Properties predicted by machine learning (not calculations)

| compound | method | remark | formation energy relative to the pure elements [eV per atom] |
|---|---|---|---|
| a-FeWB (atomic ratio Fe:W:B = 77:4:19) | ML-DFT-r2SCAN | a learned potential made the glass | 0.07 |
| melt-quenched amorphous Sn–Al–W–O (20.3 at.% Sn, 7.2 at.% Al, 5.2 at.% W and 67.2 at.% O) | ML-r2SCAN+rVV10 | a learned potential made the glass | -2.09 |
| melt-quenched amorphous CuSiC (atomic ratio Cu:Si:C = 8:55:37, density 1.547 g/cm³) | ML-r2SCAN+rVV10 | a learned potential made the glass | 0.39 |
| amorphous In50Sn26Zn16Ga8 oxide | ML-r2SCAN+rVV10 | a learned potential made the glass | -1.77 |
| melt-quenched amorphous GeAsSe (atomic ratio Ge:As:Se = 7:33:60) | ML-r2SCAN+rVV10 | a learned potential made the glass | -0.07 |
| melt-quenched amorphous AlInTe (atomic ratio Al:In:Te = 50:15:35) | ML-r2SCAN+rVV10 | a learned potential made the glass | -0.23 |
| melt-quenched amorphous Hf–Ba–B–O–N (21.7 at.% Hf, 18 at.% Ba, 2.1 at.% B, 45.4 at.% O and 12.8 at.% N) | ML-r2SCAN+rVV10 | a learned potential made the glass | -2.99 |
| melt-quenched amorphous SiTeSeS (atomic ratio Si:Te:Se:S = 19:42:23:16) | ML-r2SCAN+rVV10 | a learned potential made the glass | -0.20 |
| a-FeAlB (atomic ratio Fe:Al:B = 54:17:29) | ML-DFT-r2SCAN | a learned potential made the glass | -0.06 |
| amorphous Ge62La38 oxynitride with 50% N | ML-r2SCAN+rVV10 | a learned potential made the glass | -1.70 |
| a-HfPtSi (atomic ratio Hf:Pt:Si = 55:6:39) | ML-DFT-r2SCAN | a learned potential made the glass | -0.58 |
| melt-quenched amorphous Y–Zr–Al–O (23 at.% Y, 8.1 at.% Zr, 7.3 at.% Al and 61.6 at.% O) | ML-r2SCAN+rVV10 | a learned potential made the glass | -3.70 |
| melt-quenched amorphous CoTaBP (atomic ratio Co:Ta:B:P = 34:5:17:44) | ML-DFT-r2SCAN | a learned potential made the glass | -0.19 |
| melt-quenched amorphous BO (atomic ratio B:O = 15:85) | ML-DFT-r2SCAN | a learned potential made the glass | -1.60 |
| a-NiFeB (atomic ratio Ni:Fe:B = 55:20:25) | ML-DFT-r2SCAN | a learned potential made the glass | -0.07 |
| a-GaTaCu (atomic ratio Ga:Ta:Cu = 59:24:17) | ML-DFT-r2SCAN | a learned potential made the glass | 0.01 |
| a-NbSi (atomic ratio Nb:Si = 68:32, density 2.599 g/cm³) | ML-r2SCAN+rVV10 | a learned potential made the glass | -0.15 |
| melt-quenched amorphous GeSbS (atomic ratio Ge:Sb:S = 8:38:54) | ML-r2SCAN+rVV10 | a learned potential made the glass | -0.17 |
| melt-quenched amorphous B–Si–Ti–O (16.6 at.% B, 10.8 at.% Si, 8.7 at.% Ti and 63.9 at.% O) | ML-r2SCAN+rVV10 | a learned potential made the glass | -2.83 |
| melt-quenched amorphous In24.8Ga9.9Zn6.6O58.7 | ML-r2SCAN+rVV10 | a learned potential made the glass | -1.80 |
| amorphous Bi74Al18Si8 oxide | ML-r2SCAN+rVV10 | a learned potential made the glass | -1.79 |
| amorphous Ge73W12Hf9Bi6 oxide | ML-r2SCAN+rVV10 | a learned potential made the glass | -1.93 |
| melt-quenched amorphous Ta–Al–Ti–O (18.3 at.% Ta, 11.3 at.% Al, 2.6 at.% Ti and 67.8 at.% O) | ML-r2SCAN+rVV10 | a learned potential made the glass | -3.10 |
| melt-quenched amorphous Zn–In–Sr–O (24.9 at.% Zn, 15.2 at.% In, 6 at.% Sr and 53.8 at.% O) | ML-r2SCAN+rVV10 | a learned potential made the glass | -1.80 |